# Output of a DFT surrogate for materials that may not exist (not simulated directly)

With ML-r2SCAN, we obtain for amorphous SiO2/HfO2 with a dipole layer of Bi oxide (remark: a learned potential made the glass; this method failed a lab check; the HfO2 is largely crystalline) a change in threshold voltage of -0.719 V. Calculations on MnCoO4 (C2/m) with ML-r²SCAN+U (remark: without LO-TO splitting) yield a highest phonon wavenumber at q = 0 (without LO–TO splitting) of 662 1/cm. Calculations on SiLaTaON glass (29.2 at.% Si, 4.4 at.% La, 3.3 at.% Ta, 42.2 at.% O and 20.8 at.% N) with ML-r2SCAN (remark: a learned potential made the glass) yield a ΔE_f of -2.31 eV atom⁻¹. Calculations on Li5Mn2Pt5Rh3O20 (P21/m) with ML-r2SCAN yield a valence-band hole effective mass of 6.2 m₀. With ML-r2SCAN, we obtain for Ca3Be2Si3B7Ir6 (P3m1) an estimated band-gap energy of 0.00 eV. Calculations on SiO2/HfO2 (amorphous, oxide dipole layer with Sr/Ta = 75/25) with ML-r2SCAN (remark: a learned potential made the glass; this method failed a lab check; the HfO2 is largely crystalline) yield a change in threshold voltage of -0.932 V. Calculations on FeNa2GeS4 (I-4) with ML-HSE06 yield an estimated band-gap energy of 2.85 eV. Calculations on Cu3Au(111) deposited on Ti2N(111) (anti-rutile type) with ML-r²SCAN+rVV10 (remark: this method failed a lab check) yield an ideal work of separation (W_sep) of 2.71 J m⁻². Calculations on rhombohedral CuRhO2(10-14) grown on cubic ScNiBi(110) with ML-r²SCAN+rVV10 with HSE06 band edges yield a valence band discontinuity ΔE_v (positive if higher in CuRhO2) of -1.20 eV. With ML-HSE06, we obtain for Y2W3O12 (Pbcn) an estimated band-gap energy of 6.36 eV. Calculations on amorphous SiO2/HfO2 with an oxide layer of 75% Sc and 25% Pr with ML-r2SCAN (remark: a learned potential made the glass; this method failed a lab check; the HfO2 is largely crystalline) yield a change in threshold voltage of -0.268 V. With an ML model of a dielectric-dependent hybrid + SOC, we obtain for the interface of β-Al0.75In0.5Ga0.75O3 with β-In0.25Al0.75GaO3 on a (001) β-Al1.25In0.5Ga0.25O3 substrate (remark: this method failed a lab check) a conduction band discontinuity ΔE_c (positive if higher in β-Al0.75In0.25GaO3) of 0.37 eV. With ML-HSE06, we obtain for CoCuSiS4 (Imma) a clamped-ion dielectric permittivity ε(∞) of 9.7. With ML-r²SCAN+rVV10, we obtain for BiSn2Sr (P4/mmm) an incompressibility of 47.2 GPa. Calculations on monolayer WSi2N4 contacted by ZrN(100) with ML-r²SCAN+rVV10 with HSE06 band edges (remark: this method failed a lab check) yield a Schottky barrier to the conduction band of -0.05 eV. With ML-r2SCAN, we obtain for TiSc3Ge20 (Cmcm) an incompressibility of 79 GPa. With ML-r²SCAN with HSE06's shift, we obtain for SiHfON glass (22.3 at.% Si, 15.5 at.% Hf, 35.5 at.% O and 26.7 at.% N) (remark: a learned potential made the glass; this method failed a lab check) an estimated Tauc optical gap of 4.09 eV. With an ML model of a dielectric-dependent hybrid + SOC, we obtain for the interface of β-Al1.25In0.5Ga0.25O3 with β-Ga1.25Al0.75O3 on a (−201) β-Al0.25Ga1.75O3 substrate (remark: this method failed a lab check) a valence band discontinuity ΔE_v (positive if higher in β-Al1.25In0.5Ga0.25O3) of 0.24 eV. With ML-r2SCAN, we obtain for SnIn2AgBa (I4mm) an estimated band-gap energy of 0.00 eV. With ML-r2SCAN, we obtain for GaCuLi4S4 (P2_1/m) a shear modulus of 25.7 GPa. With ML-r2SCAN, we obtain for Pt3NiO4 (Cmmm) an estimated band-gap energy of 0.00 eV. With ML-r²SCAN+rVV10, we obtain for Re(0001) deposited on Ni2B(101) (CuAl2 type) (remark: this method failed a lab check) an ideal work of separation (W_sep) of 4.94 J m⁻². With ML-r2SCAN, we obtain for CrInSe2 (R3m) an E_f of -0.67 eV atom⁻¹. With ML-HSE06, we obtain for Sc2CaGeO6 (P21/c) an estimated band-gap energy of 6.07 eV. With an ML model of a learned potential, we obtain for Se-As-Te-S glass (30 at.% As, 20 at.% Te and 11 at.% S, balance Se) a dens. of 4.41 g/cm3. With ML-r2SCAN, we obtain for BaSr2O6 (P-1) an electron effective mass m* of 1.01 m₀. With ML-r2SCAN, we obtain for BSr3Pd2 (Pmc2_1) a plasma energy of 2.40 eV. Calculations on Sr0.5Ca0.5Hf0.75Sn0.25O3/SrZrO3 on SrAlO3(001) with an ML model of a dielectric-dependent hybrid + SOC (remark: this method failed a lab check) yield a valence band discontinuity ΔE_v (positive if higher in Sr0.5Ca0.5Hf0.75Sn0.25O3) of -0.07 eV. With ML-r²SCAN+rVV10, we obtain for rhombohedral Ni3C(01-12) on top of tetragonal VNi3(001) (remark: this method failed a lab check) a separation work of 5.05 J m⁻². With ML-r2SCAN, we obtain for Sn3In14Ca3Y4N24 (Cm) an estimated band-gap energy of 0.64 eV. With ML-r²SCAN+rVV10, we obtain for the HfEr2S5(20-1) surface (C2/m) (from the bulk band edges) (remark: 4f levels left out) an ionisation energy of 6.40 eV. With ML-r²SCAN+rVV10, we obtain for P-1 HfZrO4(001) [baddeleyite (001)] on Fm-3m Ni(100), fit 2 (remark: this method failed a lab check) a separation work of 2.23 J m⁻².